Neural-network predictions (not first-principles results):

[ML-r²SCAN+rVV10 with HSE06 band edges] film of cubic CdTe (100) on tetragonal Ca₄P₂O (001), fit 2: VBO (CdTe relative to Ca₄P₂O) = 0.1 eV
[ML-r²SCAN+rVV10 with HSE06 band edges] P4/nmm LaCuOS(102) on P-4m2 AlInP2(100) [zincblende (110)]: VBO (LaCuOS relative to AlInP₂) = 0.0 eV
[ML-r²SCAN+rVV10 with HSE06 band edges] film of orthorhombic Al₄CO₄ (110) on hexagonal LiNbO₂ (0001): VBO (Al₄CO₄ relative to LiNbO₂) = -3.3 eV
[ML-r²SCAN+rVV10 with HSE06 band edges] film of cubic TmN (100) on rhombohedral MnTiO₃ (0001) (remark: 4f levels left out): VBO (TmN relative to MnTiO₃) = 1.8 eV
[ML-r²SCAN+rVV10 with HSE06 band edges] film of monoclinic GdTaO₄ (001) on tetragonal Ca₃BN₃ (110) (remark: 4f levels left out): VBO (GdTaO₄ relative to Ca₃BN₃) = -3.7 eV
[ML-r²SCAN+rVV10 with HSE06 band edges] film of cubic SrO (100) on monoclinic Ga₂Se₃ (010), fit 2: VBO (SrO relative to Ga₂Se₃) = -1.3 eV
[ML-r²SCAN+rVV10 with HSE06 band edges] Fd-3m MgAl2O4(110) on R-3m Ba3V2O8(01-12): VBO (MgAl₂O₄ relative to Ba₃V₂O₈) = 0.1 eV
[ML-r²SCAN+rVV10 with HSE06 band edges] film of orthorhombic Cs₂Se₃ (010) on trigonal ZrSe₂ (0001): VBO (Cs₂Se₃ relative to ZrSe₂) = 0.2 eV
[ML-r²SCAN+rVV10 with HSE06 band edges] film of cubic PrN (100) on rhombohedral RbHoSe₂ (101̄4) (remark: 4f levels left out): VBO (PrN relative to RbHoSe₂) = 0.6 eV
[ML-r²SCAN+rVV10 with HSE06 band edges] film of orthorhombic La₂TiO₅ (001) on cubic KH (110): VBO (La₂TiO₅ relative to KH) = -1.4 eV
[ML-r²SCAN+rVV10 with HSE06 band edges] film of hexagonal MoSe₂ (0001) on orthorhombic YAlO₃ (100): VBO (MoSe₂ relative to YAlO₃) = 2.4 eV
[ML-r²SCAN+rVV10 with HSE06 band edges] P63mc BeO(11-20) on Pmc21 AlInN2(010) [wurtzite (10-10)]: VBO (BeO relative to AlInN₂) = -2.4 eV